Surrogate-model predictions

The 1NN complex of Ge at a site normally held by Si with Fe at an interstitial site in α-quartz SiO2 was studied in surrogate HSE06, where its defect-pair binding energy for Ge_Si(-1) + Fe_i(0) → Ge_Si–Fe_i(-1) equals 0.69 eV.
Ga migration by the vacancy mechanism in BeO in P63mc (wurtzite, on Be's site, paired with a vacancy of Be, charge -1) was studied in ML-estimated r2SCAN, where its activation energy for migration equals 1.99 eV.
Within ML-HSE06, Cl on the Ge site next to Zn on the Ge site in diamond-cubic Ge in Fd-3m is found to have a Fermi-level-dependent binding energy at mid-gap of 2.05 eV.
The Ca_Al-Cl_i pair in α-Al2O3 in R-3c was studied in surrogate HSE06 (remark: shallow levels aren't counted), where its thermodynamic +1/0 level above the valence band equals 0.96 eV.
A nearest-neighbor pair of manganese at a hafnium site and a copper atom occupying a hafnium site in monoclinic HfO2 was studied in ML-estimated HSE06, where its reaction energy gain for Cu_Hf(-2) + Mn_Hf(-1) → Cu_Hf–Mn_Hf(-3) equals 0.18 eV.
N migration by the vacancy mechanism in AlAs in F-43m (zinc-blende, on As's site, paired with a vacancy of As, charge +3) was studied in ML-HSE06, where its diffusion barrier equals 2.14 eV.
Within ML-estimated HSE06, a nearest-neighbor pair of interstitial copper and gallium substituting for oxygen in Hf0.5Zr0.5O2 in hafnia's polar orthorhombic form, with Hf and Zr in alternate (001) planes is found to have a complex binding energy for total charge +4 of 0.16 eV.
Within estimated HSE06, a single K atom replacing Ga as a nearest neighbour of Lu at a site normally held by Ga in wurtzite GaN in P63mc is found to have an energy released by the reaction K_Ga(-2) + Lu_Ga(0) → K_Ga–Lu_Ga(-2) of 0.06 eV.
The +3 state of mobile interstitial Cr in InGaAs2 (ordered zinc-blende) was studied in estimated r2SCAN, where its energy barrier for diffusion (excluding formation) equals 1.03 eV.
Within ML-predicted r2SCAN, the 0 state of Hf(Si) diffusing via V(Si) in SiC in P63mc (4H) is found to have a migration barrier of 5.14 eV.
A complex of Ti substituting for Ge and interstitial F in quartz-type GeO2 was studied in surrogate HSE06, where its binding energy (attraction positive) for Ti_Ge(0) + F_i(-1) → Ti_Ge–F_i(-1) equals 0.44 eV.
The interstitial As atom in the +3 charge state in β-Si3N4 was studied in ML-predicted HSE06, where its migration barrier equals 0.39 eV.
Fe(i) in the +3 charge state in ZnO (wurtzite) was studied in ML-predicted HSE06, where its diffusion barrier equals 0.88 eV.
The 1NN complex of Fe substituting for Al with the N interstitial in wurtzite AlN was studied in estimated HSE06, where its binding energy (positive if they attract) (Fe_Al(-1) + N_i(-1) → Fe_Al–N_i(-2)) equals 0.29 eV.
N(i) [+1] in bixbyite In2O3 was studied in surrogate r2SCAN, where its migration barrier equals 1.68 eV.
Be on Hf's site next to a vacancy of Hf in zircon-type HfSiO4 was studied in ML-estimated HSE06 (remark: shallow levels aren't counted), where its -4/-6 charge-state transition energy above the VBM equals 2.95 eV.
Substitutional Mg on the Sn site with Si at a site normally held by O as its nearest neighbour in rutile SnO2 in P42/mnm was studied in surrogate HSE06, where its energy gain upon Mg_Sn(-2) + Si_O(+2) → Mg_Sn–Si_O(0) equals 2.82 eV.
The nearest-neighbour pair of a vacancy on the La sublattice and C at a site normally held by La in hexagonal La2O3 in P-3m1 was studied in ML-HSE06 (remark: shallow levels aren't counted), where its -4/-6 level relative to the VBM equals 4.46 eV.
Within ML-estimated HSE06, As at a N site paired with W in place of one B atom in bulk hexagonal BN (remark: shallow levels aren't counted) is found to have a E_C − ε(+2/+1) of 3.62 eV.
Sn at a site normally held by Ga as a nearest neighbour of one F atom in an interstitial position in β-Ga2O3 in C2/m was studied in ML-predicted HSE06, where its neutral-state association energy equals 3.43 eV.
Diffusing Pd interstitials with charge 0 in BAs (zinc-blende) was studied in ML-HSE06, where its migration barrier equals 1.04 eV.
Interstitial vanadium diffusion in bulk 2H-MoS2 (1+ charge state) was studied in estimated HSE06, where its migration barrier equals 1.06 eV.
Ag substituting for Cd with As at a site normally held by Te as its nearest neighbour in zinc-blende CdTe was studied in ML-HSE06, where its binding energy (positive if they attract) (between neutral defects) equals 0.64 eV.
Within ML-predicted HSE06, the first-neighbour pair formed by one C atom in an interstitial position and one Ti atom in place of a host Si atom in silicon is found to have a binding energy (positive if they attract) (Ti_Si(0) + C_i(0) → Ti_Si–C_i(0)) of 0.71 eV.
Within ML-predicted HSE06, the Lu_In-F_i pair in InGaZnO4 in P2/m (an ordered alloy) is found to have a defect-pair binding energy for Lu_In(0) + F_i(+1) → Lu_In–F_i(+1) of 0.46 eV.
Within estimated r2SCAN, N-site P with an adjacent N vacancy in rock-salt TiN is found to have a migration barrier of 4.05 eV.
Within ML-estimated HSE06, copper at a titanium site next to a Sc_Ti substitution in rutile TiO2 (remark: shallow levels aren't counted) is found to have a position of the -2/-3 level above the VBM of 1.33 eV.